Rough figures, taken from calculations and perturbed at random

| formula | space group | system | theory | remark | result |
|---|---|---|---|---|---|
| monoclinic ZrO2 | P21/c | Al on Zr's site next to Hf on Zr's site | approximate HSE06 | - | binding energy (positive if they attract) (Fermi level at mid-gap) 0.15 eV |
| monoclinic HfO2 | P2_1/c | Ca_Hf-F_O | approximate HSE06 | the host may rearrange around Ca_Hf(0) | binding energy (positive if they attract) (between neutral defects) 4.78 eV |